Estimated by a model fitted to DFT

MgO(100) (Fm-3m) with a ThRh3(111) (Pm-3m) overlayer by ML-estimated r2SCAN+rVV10 (remark: this method failed a lab check: work of separation) → work of separation 1.1 J/m²
Y6WO12(11-20) (R-3) with a CaCd2P2(10-11) (P-3m1) overlayer by ML-estimated r2SCAN+rVV10 → work of separation 0.9 J/m²
Sr(0001) (P6_3/mmc) with a Be(10-11) (P6_3/mmc) overlayer by ML-estimated r2SCAN+rVV10 → work of separation 1.8 J/m²
Nb(110) (Im-3m) with a LaMg3(110) (Fm-3m) overlayer by ML-estimated r2SCAN+rVV10 → work of separation 2.5 J/m²
Pt(111) (Fm-3m) with a Nb3Si2(110) (P4/mbm) overlayer by ML-estimated r2SCAN+rVV10 → work of separation 5.6 J/m²
ReO3(110) (rhenium trioxide structure)–AgMg(110) interface by ML-estimated r2SCAN+rVV10 (remark: this method has passed no lab check, and failed one on pairs that react) → work of separation 1.6 J/m²
Tl(10-10) (P6_3/mmc) with a PtSi(011) (Pnma) overlayer by ML-estimated r2SCAN+rVV10 → work of separation 1.5 J/m²
SrCeN2(10-14) (R-3m) with a Ho(10-10) (P6_3/mmc) overlayer by ML-estimated r2SCAN+rVV10 (remark: this method failed a lab check: work of separation) → work of separation 2 J/m²
PtAs2(110) (Pa-3) with a Ra(110) (Im-3m) overlayer by ML-estimated r2SCAN+rVV10 (remark: this method failed a lab check: work of separation) → work of separation 2.1 J/m²
NaCl(100) (Fm-3m) with a Zr2Ni(211) (I4/mcm) overlayer by ML-estimated r2SCAN+rVV10 (remark: this method failed a lab check: work of separation) → work of separation 0.6 J/m²
NbP(103) (I4_1md) with a Pd3Sn(100) (Pm-3m) overlayer by ML-estimated r2SCAN+rVV10 → work of separation 3.3 J/m²
Cu2GeS3(010) (Cc) with a Mg2Ge(110) (Fm-3m) overlayer by ML-estimated r2SCAN+rVV10 → work of separation 1.1 J/m²
RbHoS2(0001) (R-3m) with a MnPd(110) (P4/mmm) overlayer by ML-estimated r2SCAN+rVV10 (remark: this method failed a lab check: work of separation) → work of separation 0.4 J/m²
I4/mmm In(101) on I-42d SiO2(001) by ML-estimated r2SCAN+rVV10 (remark: this method failed a lab check: work of separation) → work of separation 1.3 J/m²
Pnma PtGe(101) on R-3m RbLuSe2(10-14) by ML-estimated r2SCAN+rVV10 (remark: this method failed a lab check: work of separation) → work of separation 0.7 J/m²
B(01-12) (R-3m) with a MoO2(001) (P4_2/mnm) overlayer by ML-estimated r2SCAN+rVV10 (remark: this method failed a lab check: work of separation) → work of separation 4 J/m²
PtSn(10-10) (P6_3/mmc) with a Cu(110) (Fm-3m) overlayer by ML-estimated r2SCAN+rVV10 → work of separation 2.2 J/m²
Xe(110) (Fm-3m) with a Cu2GeSe3(010) (Cc) overlayer by ML-estimated r2SCAN+rVV10 → work of separation 0.2 J/m²
NaMgF3(010) (Pnma) with a ZrSi(010) (Cmcm) overlayer by ML-estimated r2SCAN+rVV10 (remark: this method failed a lab check: work of separation) → work of separation 0.7 J/m²
TaS2(0001) (P6_3/mmc) with a Nb5N6(0001) (P6_3/mcm) overlayer by ML-estimated r2SCAN+rVV10 → work of separation 2.4 J/m²
Ho2O2Se(0001) (P-3m1) with a Ca4P2O(001) (I4/mmm) overlayer by ML-estimated r2SCAN+rVV10 → work of separation 0.8 J/m²
Ni2B(101) (I4/mcm) with a Ta5B6(010) (Cmmm) overlayer by ML-estimated r2SCAN+rVV10 → work of separation 5.7 J/m²
TaB2(10-11) (P6/mmm) with a Nb3Sn(110) (Pm-3n) overlayer by ML-estimated r2SCAN+rVV10 → work of separation 4.4 J/m²
Co2FeAl(111) (Fm-3m) with a Ru5Si3(010) (Pbam) overlayer by ML-estimated r2SCAN+rVV10 → work of separation 4.3 J/m²